Rough figures, taken from calculations and perturbed at random

[approximate HSE06] zinc-blende ZnS, nearest-neighbour configuration of Al on the Zn sublattice and Cl occupying one S site (remark: the host may rearrange around Al_Zn–Cl_S(0)): E_B (neutral) = 0.48 eV
[approximate HSE06] InGaZnO4 in P2/m, Li substituting for Zn and an empty Ga lattice site side by side, an ordered alloy (remark: the host may rearrange around Li_Zn–v_Ga(+2); Li_Zn–v_Ga can rearrange into a lower defect; the host may rearrange around v_Ga(0); v_Ga can rearrange into a lower defect): binding energy (positive if they attract) (Li_Zn(+1) + v_Ga(0) + h⁺ → Li_Zn–v_Ga(+2)) = 2.98 eV
[approximate HSE06] beta-Si3N4 in P63/m, Hf-on-Si substitution paired with a single Si atom replacing N at nearest-neighbour distance (remark: some electrons of Hf_Si–Si_N(-3) may be the host's own; some electrons of Hf_Si(-2) may be the host's own): energy released by the reaction Hf_Si(-2) + Si_N(-1) → Hf_Si–Si_N(-3) = 0.13 eV
[approximate HSE06] monoclinic HfO2, Ta_Hf-N_i complex (remark: Ta_Hf–N_i can rearrange into a lower defect): transition level above valence band (-3/-4) = 5.63 eV
[approximate HSE06] BeO in P63mc, substitutional S on the O sublattice diffusing with a O vacancy with charge +2, wurtzite: migration energy (within the (0 0 1) plane) = 2.24 eV
[approximate r2SCAN] Sc2O3 in Ia-3, -1 state of H on interstitial sites, bixbyite: activation energy for migration (in all three dimensions) = 1.62 eV
[approximate HSE06] rhombohedral LaAlO3, complex of a Ca_La substitution and a hydrogen atom at an interstitial site: thermodynamic charge transition level (0/-2) from the valence band = 4.22 eV
[approximate HSE06] SiGe, ordered as zinc blende (the real alloy is random), Ge monovacancy as a nearest neighbour of O at an interstitial site (remark: the host may rearrange around v_Ge–O_i(-1); v_Ge–O_i(-2) can rearrange into a lower defect; the host may rearrange around v_Ge–O_i(-2); v_Ge–O_i can rearrange into a lower defect): transition level above valence band (-1/-2) = 0.61 eV
[approximate r2SCAN] hcp Ru, Zr_Ru + V_Ru complex: kinetic barrier to long-range diffusion (in all three dimensions) = 2.89 eV
[approximate r2SCAN] C in Fd-3m, migration of interstitial Cr, diamond-cubic, charge 0 (remark: At the highest saddle the closed shell isn't the lowest electronic state): diffusion barrier (in all three dimensions) = 3.28 eV
[approximate HSE06] diamond-cubic Ge in Fd-3m, Si_Ge substitutional defect as a nearest neighbour of Sb at a site normally held by Ge: binding energy (positive if they attract) (between neutral defects) = 0.17 eV
[approximate HSE06] molybdenite (MoS2) in P63/mmc, P_S-Re_Mo complex (remark: the donor level of Re_Mo is probably too deep): Fermi-level-dependent binding energy at the conduction band's bottom = 0.19 eV
[approximate HSE06] wurtzite GaN, Cd_Ga-F_i pair (remark: Cd_Ga–F_i(+1) can rearrange into a lower defect; Cd_Ga–F_i can rearrange into a lower defect; F_i can rearrange into a lower defect): pair binding energy for a Fermi level at the valence band's top = 0.16 eV
[approximate HSE06] β-Ga2O3, Li_Ga substitutional defect immediately neighbouring Fe occupying one Ga site: +1/0 level, VBM-referenced = 0.79 eV
[approximate HSE06] theta-Al2O3, F in place of one O atom next to Hf on the Al site: binding energy of the pair in charge state -2 = 1.64 eV
[approximate HSE06] α-quartz SiO2, As_Si-C_O complex (remark: As_Si–C_O can rearrange into a lower defect): ε(0/-1) referenced to the valence band edge = 5.69 eV
[approximate r2SCAN] W in Im-3m, ruthenium migration by the vacancy mechanism, bcc, on W's site, paired with a vacancy of W: rate-limiting migration barrier (in all three dimensions) = 2.15 eV
[approximate HSE06] zircon, ZrSiO4, one N atom in place of a host O atom as a nearest neighbour of N occupying one O site: binding energy (positive if they attract) (between neutral defects) = 1.8 eV
[approximate HSE06] 3C-SiC in F-43m, B atom occupying a Si site beside a B atom occupying a C site: binding energy of the complex formed via B_C(-1) + B_Si(-1) → B_C–B_Si(-2) = -0.74 eV
[approximate HSE06] Cu2O in Pn-3m, Cl_O-Mg_Cu complex (remark: Cl_O–Mg_Cu(0) can rearrange into a lower defect; Cl_O–Mg_Cu can rearrange into a lower defect): binding energy (Fermi level at mid-gap) = 0.81 eV
[approximate HSE06] wurtzite AlN, Ca on Al's site next to Zn on Al's site: charge-conserving binding energy for Ca_Al(0) + Zn_Al(0) → Ca_Al–Zn_Al(0) = 0.55 eV
[approximate HSE06] A-La2O3, Al_La-V_La complex (remark: the host may rearrange around Al_La–v_La(0); Al_La–v_La can rearrange into a lower defect; the host may rearrange around v_La(0)): complex binding energy with E_F at the host's own trapped hole's level = -0.16 eV
[approximate HSE06] HfSiO4, W(i)^+6, zircon-type: migration barrier (along [0 0 1]) = 1.5 eV
[approximate HSE06] zinc-blende GaSb in F-43m, nearest-neighbour configuration of a single H interstitial and substitutional Be on the Ga site (remark: at or just beyond a band edge in HSE06): E(0/-2) − E_VBM = 0.62 eV
[approximate HSE06] rutile SnO2, N_O-Zn_Sn pair: transition level above valence band (+2/0) = 2.58 eV
[approximate HSE06] diamond cubic Si in Fd-3m, B_Si-N_Si complex: binding energy in the neutral charge state = 1.43 eV
[approximate HSE06] m-ZrO2, La on the Zr site beside La in place of one Zr atom (remark: the host may rearrange around La_Zr–La_Zr(+2); the host may rearrange around La_Zr–La_Zr(0)): transition level below conduction band (+2/0) = 4.93 eV
[approximate HSE06] zinc-blende InP, carbon at a phosphorus site paired with zinc at an indium site: -1/-2 charge-state transition energy above the VBM = 0.87 eV
[approximate HSE06] cubic BN, carbon at a boron site: position of the +1/-1 level above the VBM = 5.46 eV
[approximate HSE06] Hf0.5Zr0.5O2 in hafnia's polar orthorhombic form, with Hf and Zr in alternate (001) planes, nearest-neighbor pair of an O_i interstitial and an oxygen interstitial (remark: O_i–O_i(-4) may not be converged): 0/-4 level relative to the VBM = 2.15 eV
[approximate HSE06] fluorite CaF2, vacancy of F next to interstitial H (remark: the atom fills the vacancy): binding energy, neutral complex from neutral partners = 4.66 eV
[approximate HSE06] rock-salt MgO, V_Mg-H_i pair: ε(0/-1) − E_V = 0.68 eV